Approximate values from a learned model for materials that may not exist

two-layer AgSbP2Se6 was studied in ML-r2SCAN+rVV10 (remark: this method failed a lab check), where its W_sep equals 0.270 J m⁻².
a film of crystalline Co3ScN4 on a-Al2O3, with 2 interfacial O atoms per nm² was studied in ML-r2SCAN meta-GGA (remark: a learned potential made the glass), where its unrelaxed W_sep equals 2.46 J m⁻².
Within ML-r2SCAN meta-GGA, CuTi6N4 (R-3m) is found to have a shear modulus of 114 GPa.
Within ML-HSE06 hybrid DFT, SrGeP2O8 (#15) is found to have an optical dielectric constant of 2.72.
Within ML-HSE06+SOC, an Al0.625Ga0.375As/Zn0.5625Mg0.4375S heterostructure on a (001) ZnS substrate (remark: this method failed a lab check) is found to have a CBO (Zn0.5625Mg0.4375S relative to Al0.625Ga0.375As) of 0.24 eV.
a-SnO2–WO3–Ga2O3–GeO2 (57 mol% SnO2, 27.9 mol% WO3, 11.7 mol% Ga2O3, 3.4 mol% GeO2) was studied in ML-r2SCAN+rVV10 (remark: a learned potential made the glass), where its density (d) equals 6.21 g/cm3.
barium magnesium cadmium antimonide (BaMgCdSb2) (#156) was studied in ML-HSE06 hybrid DFT, where its estimated bandgap energy equals 0.95 eV.
CdTm10O16 (R3m) was studied in ML-r2SCAN meta-GGA, where its K_0 equals 156 GPa.
A (001) slab of aluminum iodide (AlI3) (#12) was studied in ML-r2SCAN meta-GGA, where its ionization potential equals 6.60 eV.
Within ML-r2SCAN with hybrid band edges, the a-Ta0.6Sc0.4O2.1/InSb interface (remark: a learned potential made the glass; this method failed a lab check) is found to have a CBO (Ta0.6Sc0.4O2.1 relative to InSb) of 2.71 eV.
1L-SnO/Cu(100) was studied in ML-r2SCAN+rVV10, where its unrelaxed work of adhesion equals 1.24 J m⁻².
Within ML-r2SCAN meta-GGA, lanthanum iridium silicide (La3Ir2Si2) (#63) is found to have a K_0 of 94 GPa.
lanthanum ruthenium boride (LaRu2B2) (#70) was studied in ML-r2SCAN meta-GGA, where its bare plasma frequency ω_pl equals 2.85 eV.
The (111) surface of Ni4AgHg3 (P4mm) was studied in ML-BEEF-vdW, on RPBE's structures, where its C adsorption energy (BEEF-vdW) equals 2.39 eV.
Within ML-r2SCAN meta-GGA, CaNb6O16 (Amm2) is found to have an electronic dielectric permittivity ε_el (r2SCAN meta-GGA) of 5.68.
Within ML-r2SCAN meta-GGA, FeTi2Hf2Si6Ge6 (#12) is found to have a ΔE_f of -0.34 eV/atom.
hexagonal C(0001) on top of CaO(100) was studied in ML-r2SCAN+rVV10 (remark: this method failed a lab check), where its ideal work of separation equals 0.38 J m⁻².
Within ML-r2SCAN+rVV10, 1L-α-In2Se3 (tetrahedral In down)/Re(10-10) is found to have an unrelaxed work of adhesion of 4.63 J m⁻².
Within an ML model of the study of adsorption in HSE06 (starting from r2SCAN's structures), the (100) surface of Mn2Au2Zr2SnGe (Amm2) is found to have a ΔE_N* (HSE06) of -0.88 eV.
Within ML-r2SCAN meta-GGA, Li5Np2ZnHCO12 (#5) is found to have a m_h of 13.6 m0.
Within ML-r2SCAN+U and HSE06, Ni3B7O13At (#139) is found to have a static dielectric constant of 9.2.
the a-Al0.9Sn0.1O0.94N0.4/GaN interface was studied in ML-r2SCAN with hybrid band edges (remark: a learned potential made the glass; this method failed a lab check), where its CBO (Al0.9Sn0.1O0.94N0.4 relative to GaN) equals 0.91 eV.
Within ML-r2SCAN meta-GGA, the intermetallic Y2Ru3Ga (0001) surface (#166) is found to have a vacuum work function of 2.95 eV.
C2/m Al2O3(100) on Imma Ca3GeO(121) was studied in ML-r2SCAN+rVV10 with HSE06 band edges, where its VBO (Al2O3 relative to Ca3GeO) equals -5.75 eV.